Estimates for ideal, clean interfaces

Formula; Method; Remark; Interfacial work of separation [J m⁻²]
hexagonal MoSe2 (0001)/cubic BaO (100); ML-predicted r²SCAN+rVV10; -; 0.41
litharge-type SnO (001) with a Rh (111) overlayer; ML-predicted r²SCAN+rVV10; this method failed a lab check: a work of adhesion's change between two substrates; 2.07
cubic YPd3 (100)/rhombohedral LaCuO3 (01-12); ML-predicted r²SCAN+rVV10; -; 4.75
tetragonal HfO2 (100)/cubic PbF2 (111); ML-predicted r²SCAN+rVV10; -; 1.43
orthorhombic ScAlN2 (110) [wurtzite (10-10)]/cubic RuSi (110); ML-predicted r²SCAN+rVV10; -; 2.74
Pm-3m ZrIr3(110) on Pnma Sb2Se3(101); ML-predicted r²SCAN+rVV10; this method failed a lab check: work of separation; 2.87
cubic PdAs2 (111)/hexagonal Na3P (10-10); ML-predicted r²SCAN+rVV10; this method failed a lab check: work of separation; 1.07
cubic ScAl3 (111)/cubic AlAs (110); ML-predicted r²SCAN+rVV10; this method failed a lab check: work of separation; 1.39
cubic HfC (100)/tetragonal AgGaTe2 (110); ML-predicted r²SCAN+rVV10; this method failed a lab check: work of separation; 0.72
trigonal NiTe2 (0001)/orthorhombic YAlO3 (110); ML-predicted r²SCAN+rVV10; this method failed a lab check: work of separation; 0.42
orthorhombic NiSb2 (010)/monoclinic ZnAs2 (100); ML-predicted r²SCAN+rVV10; this method failed a lab check: work of separation; 0.66
monoclinic TaAs2 (10-1)/hexagonal TaSi2 (10-10); ML-predicted r²SCAN+rVV10; -; 2.05
P4/mmm CoPt(001) on Pm-3m PrHg(111); ML-predicted r²SCAN+rVV10; -; 3.7
hexagonal Zr2InN (10-10)/orthorhombic Y3TaO7 (110); ML-predicted r²SCAN+rVV10; this method failed a lab check: work of separation; 1.39
P63/mmc Zr(0001) on P63mc CdS(10-10); ML-predicted r²SCAN+rVV10; this method failed a lab check: work of separation; 2.32
trigonal CaMg2N2 (10-11)/monoclinic MgMoO4 (110); ML-predicted r²SCAN+rVV10; -; 0.94
V(110) on Re-ended ReB2(0001) (rhenium diboride structure); ML-predicted r²SCAN+rVV10; this method has passed no lab check, and failed one on pairs that react; 6.05
P-3m1 Zr5Te6(11-20) on Fddd InOF(011); ML-predicted r²SCAN+rVV10; this method failed a lab check: work of separation; 1.83
Im-3m Ta(110) on P6/mmm TaB2(10-12); ML-predicted r²SCAN+rVV10; -; 4.63
Zr(0001) on PtCoO2(01−12) (delafossite structure); ML-predicted r²SCAN+rVV10; this method has passed no lab check, and failed one on pairs that react; 4.43
monoclinic Pt3Si (11-1)/rhombohedral CaSnO3 (0001); ML-predicted r²SCAN+rVV10; this method failed a lab check: work of separation; 1.11
P-3m1 La2O3(01-11) on R-3m RbHoS2(11-20); ML-predicted r²SCAN+rVV10; -; 0.97
hexagonal Nb4AlC3 (0001)/tetragonal CaMoO4 (101); ML-predicted r²SCAN+rVV10; this method failed a lab check: work of separation; 1.75
I41md NbAs(101) on Pm-3m Ca3PN(110); ML-predicted r²SCAN+rVV10; this method failed a lab check: work of separation; 1.23
cubic HfIr3 (111)/rhombohedral Ni3S2 (01-12); ML-predicted r²SCAN+rVV10; -; 3.37
cubic LiAlGe (110)/orthorhombic ZnCl2 (010); ML-predicted r²SCAN+rVV10; -; 0.98
hexagonal AuSn (0001)/cubic LiGa (110); ML-predicted r²SCAN+rVV10; -; 2.04
Pm-3m FeNi3(111) on R-3 ZnGeO3(0001); ML-predicted r²SCAN+rVV10; this method failed a lab check: work of separation; 1.26
P63/mmc Ho(0001) on P63/mmc Zr(10-10); ML-predicted r²SCAN+rVV10; -; 2.91
hexagonal NiAs (10-10)/hexagonal Ta5N6 (0001); ML-predicted r²SCAN+rVV10; -; 2.34
CrB-type YSi (010) with an Y (0001) overlayer; ML-predicted r²SCAN+rVV10; this method has passed no lab check, and failed one on pairs that react; 1.87
tetragonal CuAl2 (211)/cubic NiSi2 (111); ML-predicted r²SCAN+rVV10; -; 2.17